Rough figures, taken from calculations and perturbed at random.

With exchange and correlation described by approximate r²SCAN, the binding energy (positive if they attract) (Zn_Ga(-1) + v_Sb(-1) → Zn_Ga–v_Sb(-2)) for a Zn_Ga-Vac_Sb pair in GaSb (remark: the host may rearrange around Zn_Ga–v_Sb(-2); v_Sb(-1) can rearrange into a lower defect; v_Sb can rearrange into a lower defect) is 0.57 eV.
For a system consisting of O on N's site next to a vacancy of N in wurtzite GaN (P63mc), the approximate HSE binding energy (positive if they attract) (Fermi level at the valence band's top) is -1.10 eV.
What does approximate r²SCAN give for the binding energy (positive if they attract) (La_Hf(-1) + N_O(-1) → La_Hf–N_O(-2)) of a La_Hf-N_O pair in ZrHfO4 (No. 7, long-range-ordered alloy)? about -0.54 eV.
[approximate HSE] The binding energy (positive if they attract) (Fermi level at mid-gap) for a Sc_Hf-Sc_Hf pair in monoclinic HfO2 (No. 14) is -0.24 eV.
The short answer is that the approximate r²SCAN binding energy (positive if they attract) (Sr_Hf(-2) + F_i(-1) → Sr_Hf–F_i(-3)) for Sr on Hf's site next to interstitial F in monoclinic HfO2 (P21/c) (remark: Sr_Hf–F_i can rearrange into a lower defect; F_i can rearrange into a lower defect) is 0.40 eV.
Note that the approximate r²SCAN binding energy (positive if they attract) (Ca_Al(-1) + Ca_Al(-1) → Ca_Al–Ca_Al(-2)) for a Ca_Al-Ca_Al pair in α-Al2O3 (No. 167) is about -0.9 eV.
The approximate r²SCAN binding energy (positive if they attract) (F_O(-1) + La_Al(0) → F_O–La_Al(-1)) for a F_O-La_Al pair in α-Al2O3 is 1.72 eV.
For the binding energy (positive if they attract) (Fermi level at the host's own trapped hole's level) for a F_O-Mg_Hf pair in baddeleyite-type HfO2 (remark: the host may rearrange around F_O–Mg_Hf(+1); the host may rearrange around Mg_Hf(+2)), the approximate HSE value is about 0.30 eV.
Going by approximate HSE, the binding energy (positive if they attract) (Si_Hf(+1) + Y_Hf(+1) → Si_Hf–Y_Hf(+2)) for a Si_Hf-Y_Hf pair in HfO2 (No. 29) (remark: the host may rearrange around Si_Hf–Y_Hf(+2); the host may rearrange around Y_Hf(+1)) should be 0.32 eV.
